Learned estimates of DFT results for possibly hypothetical materials (not first-principles results).

[ML-r²SCAN+rVV10 with HSE06 band edges] K₂HgO₂(001) (I4/mmm) covered by HoRh(100) (Pm-3m) (remark: this method failed a lab check; 4f levels left out): EF − Ev at the interface = 2.55 eV
[ML-r²SCAN+rVV10] tetragonal HfTi₂Bi (P4/mmm, #123): 550 nm reflectance = 51.7 %
[ML-r²SCAN+U+rVV10 shifted to the HSE06 gap] orthorhombic RbNa₂CdFeCl₁₂ (P2₁2₁2₁, #19): refractive index for 589 nm light polarised parallel to the c-axis = 2.16
[ML-r²SCAN + spin-orbit coupling] KNa4Br5 (Immm): VB spin splitting = 0.00 meV